Task: estimate the ML-r2SCAN+rVV10 result for Bi7CoSb24Se48 (No. 1).
Answer: mass density 6.05 g/cm³

Task: estimate the ML-r2SCAN result for Al2BaMg2N4 (No. 8).
Answer: magnetization M 0.000 μB per atom

Q: What does ML-HSE06 give for FNO5S (No. 160)?
A: The predicted direct band gap is 3.76 eV.

Task: estimate the ML-r2SCAN result for Ta4Sc5Mo4 (C2/m).
Answer: fraction of daylight transmitted by a 10-nm-thick film 20.5 %

Task: estimate the ML-r2SCAN result for CNbZr2 (No. 71).
Answer: unscreened Drude plasma energy 4.05 eV

Task: estimate the ML-r2SCAN result for AsBi4C2S (No. 187).
Answer: reflectivity for light of wavelength 633 nm 51.2 %

Q: What does ML-r2SCAN with spin–orbit coupling give for K2NaLiAs2O7 (C2221)?
A: The electronic band gap at the r2SCAN+SOC level is 4.58 eV.

Task: estimate the ML-r2SCAN result for AgInS4Zn2 (No. 30).
Answer: vibrational Helmholtz energy A_vib at 200 K 10.5 meV per atom

Q: What does ML-r2SCAN+rVV10 shifted to the HSE06 gap give for Ag6K9Pr5Te15 (No. 186)?
A: The birefringence Δn at long wavelengths is 0.077.

Q: What does ML-r2SCAN give for calcium dihydride (CaH2) (No. 62)?
A: The highest LO phonon frequency at Γ is 1247 1/cm.

Q: What does ML-r2SCAN give for CaH9Tc (No. 194)?
A: The predicted Eg^SOC is 3.40 eV.

Q: What does ML-r2SCAN give for In2LaMg4Zn (No. 166)?
A: The minimum plasma frequency is 3.00 eV.

Q: What does ML-r2SCAN give for As4Pt5Ti3 (No. 6)?
A: The crystal binding energy relative to isolated atoms is 5.22 eV per atom.

Task: estimate the ML-r2SCAN result for Sr3CuZn3 (C2/m).
Answer: Re(ε) at 633 nm -9.7

Task: estimate the ML-r2SCAN result for BiPTa2 (No. 194).
Answer: ρλ figure of merit along the worst transport axis 27.8 ×10⁻¹⁶ Ω m²

Task: estimate the ML-r2SCAN result for Ca5La3Sr4 (No. 2).
Answer: average acoustic velocity 1.94 km/s

Task: estimate the ML-r2SCAN+rVV10 result for O7WZr2 (No. 4).
Answer: predicted direct band gap 3.07 eV

Task: estimate the ML-r2SCAN result for Sc12Al4Si3Ge9 (Pca21).
Answer: imaginary relative permittivity (2nk) at 633 nm 20.5

Q: What does ML-r2SCAN give for As2CaMnNi (No. 119)?
A: The absolute spin polarisation at the Fermi level is 32.8 %.

Task: estimate the ML-r2SCAN result for a neutral La vacancy in La3Ga4Rh7 (C2/m) (La-rich).
Answer: unrelaxed defect formation energy 4.41 eV

Q: What does ML-r2SCAN+rVV10 give for the (010) surface plane of BaSe4SrTi (No. 11)?
A: The predicted surface gap is 1.98 eV.

Task: estimate the ML-r2SCAN result for AsBC7 (No. 62).
Answer: mass density 2.72 g/cm³

Q: What does ML-r2SCAN give for Pd16S7 (No. 148)?
A: The lowest plasmon energy is 18.5 eV.

Q: What does ML-r2SCAN give for the (112) surface plane of aluminium orthovanadate (AlVO4) (No. 63)?
A: The position of filled surface states above the valence band edge is 0.57 eV.